In place of calculations or measurements, all entries below give a machine-learned model's estimate of what the named method would yield. Some random noise has been added.

Estimated r2SCAN meta-GGA puts the segregation energy (negative when the best interface site is more stable than a site inside the semiconductor) for a single Ta interstitial where TiNi2Ga (relaxed from COD 1522461) meets silicon(111) (remark: an idealized interface) at -0.8 eV.
Density functional theory with estimated r2SCAN meta-GGA puts the segregation energy (minimum dopant energy over interface sites minus its energy within the semiconductor) for the Mo_i defect at the interface between lanthanum monogermanide and germanium(110) (remark: an idealized interface) at -2.1 eV.
Note on the tungsten digermanide/silicon(100) heterointerface hosting substitutional Ga (remark: an idealized interface): interfacial segregation energy with estimated r2SCAN meta-GGA is -0.8 eV.
Estimated r2SCAN meta-GGA puts the segregation energy (dopant energy at the best interface site minus that inside the semiconductor) for an interstitial Ru atom at an interface site in the tungsten disilicide/SiGe(110) stack (remark: an idealized interface) at -1.67 eV.
Estimated HSE06 hybrid DFT complex binding energy (neutral pair from neutral constituents, energy cost of separating the pair) for a H–Ca defect pair (H_i–Ca_Al) in wurtzite AlN: 4.2 eV.
Property: complex binding energy (neutral pair from neutral constituents, energy cost of separating the pair); system: a complex of a vanadium interstitial and a W interstitial in diamond-cubic Ge (#227); estimated HSE06 hybrid DFT value: 1.6 eV.
For the segregation energy (best interface site versus semiconductor bulk, negative values favour pile-up) for interstitial Pd placed at the trichromium silicide-on-silicon(110) interface (remark: an idealized interface), the estimated r2SCAN meta-GGA value is -2.3 eV.
Estimated HSE06 hybrid DFT puts the binding energy (positive if they attract) (between neutral defects) for Ta_{Sn}–B_{Sn} in α-SnO (#129) at about 0.1 eV.
Evaluating the pairing energy (neutral defects, > 0 is attractive) for substitutional Zr next to a Nb interstitial in Si with estimated HSE06 hybrid DFT gives 1.4 eV.
The interfacial dopant segregation energy for an extra W atom between lattice sites where Sc3Si5 meets silicon(100) (remark: an idealized interface), according to estimated r2SCAN meta-GGA, is about -2.2 eV.
Within estimated r2SCAN meta-GGA, the interface segregation energy for interstitial Pd at the interface between tungsten (bcc) and germanium(111) (remark: an idealized interface) comes to -1.4 eV.
Estimated HSE06 hybrid DFT puts the binding energy Eb (positive if bound) for neutral defects for Au on Zr's site next to interstitial Mn in ZrSiO4 (I41/amd) at 5.00 eV.
The estimated r2SCAN meta-GGA result for the minimum segregation energy (interface minus semiconductor interior, at the most favourable site) of an extra Zn atom between lattice sites where tin meets germanium(100) (remark: an idealized interface) is about -2.44 eV.
Next is the S_i defect placed at the amorphous La0.8Si0.2O1.6-on-silicon(100) interface (remark: an idealized interface; a learned potential made the glass), where estimated r2SCAN meta-GGA puts the segregation energy (energy change on moving the dopant from inside the semiconductor to its most stable interface site) at -3.9 eV.
In the estimated r2SCAN+rVV10 description of the tungsten(110)-on-Ta-terminated tungsten carbide-structured tantalum nitride (10-12) interface carrying 0.50 ML of H (remark: this method has passed no lab check, and failed one on pairs that react), the relaxed separation work (lower of the values for leaving the impurity on the film or on the substrate) is 3.7 J m-2.
